Calculated results with some random noise added

formula, space group, case, method, remark, result
ZnTe, F-43m, "migration of interstitial Mn, zinc-blende, charge +2, unpaired electrons: 5", approximate r2SCAN, -, migration enthalpy (in all three dimensions) 0.92 eV
TiO2, P42/mnm, "Pd in interstitial configuration, q = +2, rutile", approximate HSE06, -, migration enthalpy (along [0 0 1]) 0.81 eV
HfO2, -, "Br atom at an interstitial site, q = +1, polar orthorhombic", approximate HSE06, -, hopping barrier for long-range diffusion (along [1 0 0]) 1.29 eV
Al2O3, -, "mobile interstitial As carrying total charge -1, θ-phase", approximate HSE06, -, kinetic barrier to long-range diffusion (along [0 1 0]) 0.34 eV
GaN, -, "+3 state of As interstitial, wurtzite", approximate r2SCAN, -, rate-limiting migration barrier (within the (0 0 1) plane) 1.26 eV
Ta, Im-3m, "F migration by the interstitial mechanism, bcc", approximate r2SCAN, -, activation energy for migration (in all three dimensions) 0.15 eV
ZnS, -, "Zn-site Cd with an adjacent Zn vacancy in charge state -2, zinc-blende", approximate HSE06, -, kinetic barrier to long-range diffusion (in all three dimensions) 1.31 eV
GeO2, P42/mnm, "Al(Ge) diffusing via V(Ge) in charge state -5, rutile", approximate r2SCAN, "The guest and the vacancy have formal charges of one sign, so they may repel, and be kept together only by the definition", migration barrier (along [1 -1 0]) 3.14 eV
InP, -, "interstitial Ca carrying total charge +2, zinc-blende", approximate r2SCAN, -, hopping barrier for long-range diffusion (in all three dimensions) 1.25 eV
AlN, P63mc, "Zr migration by the interstitial mechanism, wurtzite, charge +2", approximate HSE06, -, migration energy (within the (0 0 1) plane) 1.83 eV
SnO2, -, "+1 state of Cl(i), rutile", approximate HSE06, -, migration barrier (along [0 0 1]) 0.94 eV
fluorite CaF2, -, vacancy-mediated Ti_Ca (V_Ca partner) in the 0 charge state, approximate HSE06, -, rate-limiting migration barrier (in all three dimensions) 1.25 eV